Machine-learning estimates, not calculations

Ta5B6 (010) on vanadium phosphide (10-10) | ML-r2SCAN+rVV10 | interface separation energy 4.44 J m-2
tantalum triselenide (10-1) on Mo3Ga (111) | ML-r2SCAN+rVV10 | interface separation energy 2.18 J m-2
rhenium (0001) on platinum (110) | ML-r2SCAN+rVV10 | interface separation energy 4.62 J m-2
strontium (10-11) on aluminum fluoride (11-20) | ML-r2SCAN+rVV10 (remark: this method failed a lab check: work of separation) | interface separation energy 0.94 J m-2
cobalt monosilicide (001) (FeSi structure)–iridium (111) interface | ML-r2SCAN+rVV10 (remark: this method has passed no lab check, and failed one on pairs that react) | work of interfacial separation per unit area 4.14 J m-2
Fm-3m NdTe(100) on P-6m2 MoP(10-10) | ML-r2SCAN+rVV10 | interface separation energy 1.95 J m-2
nickel ditelluride (0001) on rubidium hexachloroplatinate (111) | ML-r2SCAN+rVV10 (remark: this method failed a lab check: work of separation) | interface separation energy 0.31 J m-2
KErS2 (10-14) on lanthanum oxytelluride (103) | ML-r2SCAN+rVV10 | interface separation energy 1.08 J m-2
cobalt monogermanide (001) on Zr5Te6 (10-11) | ML-r2SCAN+rVV10 | interface separation energy 1.99 J m-2
hafnium disulfide (0001) on Li2PdO2 (001) | ML-r2SCAN+rVV10 | interface separation energy 0.44 J m-2
gold (110) on Ti4O5 (100) | ML-r2SCAN+rVV10 | interface separation energy 2.36 J m-2
TmAu (110) on iron (111) | ML-r2SCAN+rVV10 | interface separation energy 3.19 J m-2
potassium oxide (111) on yttrium iodide (0001) | ML-r2SCAN+rVV10 | interface separation energy 0.24 J m-2
ZrIr3 (100) on nickel antimonide (0001) | ML-r2SCAN+rVV10 | interface separation energy 4.06 J m-2
SrMg2As2 (0001) on silicon disulfide (010) | ML-r2SCAN+rVV10 | interface separation energy 0.28 J m-2
cesium fluoride (100) on rubidium telluride (111) | ML-r2SCAN+rVV10 | interface separation energy 0.18 J m-2